Rough figures, taken from calculations and perturbed at random

{"compound": "monoclinic HfO2", "space_group": "P21/c", "system": "F on O's site next to interstitial H", "method": "approximate HSE", "pair binding energy for F(O)⁻¹ + Hᵢ⁻¹ ⇌ (F(O)-Hᵢ)⁻² (energy released on pairing) [eV]": 0.71}
{"compound": "3C-carborundum", "space_group": "F4̄3m, no. 216", "system": "H interstitial complexed with a C-on-Si antisite", "method": "approximate HSE", "pair binding energy for E_F = E_v + E_g/2 (energy released on pairing) [eV]": 1.2}
{"compound": "monoclinic gallium sesquioxide", "system": "substitutional F on the O site complexed with substitutional Be on the Ga site", "method": "approximate HSE", "pair binding energy for Be(Ga)⁻¹ + F(O)⁺¹ ⇌ (Be(Ga)-F(O))⁰ (energy released on pairing) [eV]": 1.22}
{"compound": "wurtzite aluminium nitride", "system": "substitutional Y on the Al site complexed with substitutional Be on the Al site", "method": "approximate HSE", "remark": "the host may rearrange around Be_Al–Y_Al(+1)", "pair binding energy for Be(Al)⁰ + Y(Al)⁺¹ ⇌ (Be(Al)-Y(Al))⁺¹ (energy released on pairing) [eV]": 0.31}
{"compound": "wurtzite gallium mononitride", "space_group": "P6₃mc, no. 186", "system": "missing N atom complexed with substitutional S on the N site", "method": "approximate HSE", "charge-state transition level (0/+1) under the CBM [eV]": 0.3}
{"compound": "diamond cubic elemental silicon", "space_group": "Fd3̄m, no. 227", "system": "Sn-vacancy complex", "method": "approximate HSE", "remark": "the host may rearrange around v_Si(-2)", "pair binding energy for Sn(Si)⁰ + v(Si)⁻² ⇌ (Sn(Si)-v(Si))⁻² (energy released on pairing) [eV]": 1.68}
{"compound": "alpha-Al2O3", "space_group": "R-3c", "system": "La on Al's site next to Ti on Al's site", "method": "approximate HSE", "charge-state transition level (0/+1) under the CBM [eV]": 3.94}